Ba8SrIn4N [I4/m]
functional: ML-r2SCAN meta-GGA
plasma frequency ωp: 1.5 eV

Mn2InSn3 [Cm]
functional: ML-r2SCAN meta-GGA
plasma frequency ωp: 3.2 eV

TcNiSi2 [P4/mmm]
functional: ML-r2SCAN meta-GGA
plasma frequency ωp: 5.1 eV

TiCo6Zr5 [Cmmm]
functional: ML-r2SCAN meta-GGA
plasma frequency ωp: 3.9 eV

Dy2NiPtZn [Imm2]
functional: ML-r2SCAN meta-GGA
plasma frequency ωp: 4.1 eV

Ag8Sb2TeO [P4/mmm]
functional: ML-r2SCAN meta-GGA
plasma frequency ωp: 3.8 eV

Ca2Ni4GaP3 [P-4m2]
functional: ML-r2SCAN meta-GGA
plasma frequency ωp: 4.4 eV

ErFeZn2 [P4/nmm]
functional: ML-r2SCAN meta-GGA
plasma frequency ωp: 4.1 eV

La2Co3Ni7 [P6/mmm]
functional: ML-r2SCAN meta-GGA
plasma frequency ωp: 3.1 eV

CaPd2Ga2 [I4mm]
functional: ML-r2SCAN meta-GGA
plasma frequency ωp: 5.5 eV

Sr7Zr3In3Fe3N7 [R3m]
functional: ML-r²SCAN+rVV10
plasma frequency ωp: 1.9 eV

TiWIr2 [P4/mmm]
functional: ML-r2SCAN meta-GGA
plasma frequency ωp: 6.7 eV

RhAu2Sn4 [C2/m]
functional: ML-r2SCAN meta-GGA
plasma frequency ωp: 5.4 eV

Sc4NiRh2Pd [R-3m]
functional: ML-r2SCAN meta-GGA
plasma frequency ωp: 5.2 eV

Hf3V4Cu3Ge3P7 [P-3m1]
functional: ML-r2SCAN meta-GGA
plasma frequency ωp: 2.2 eV

Mg4Zn2Cu3Pd3Rh12 [R3m]
functional: ML-r2SCAN meta-GGA
plasma frequency ωp: 4.6 eV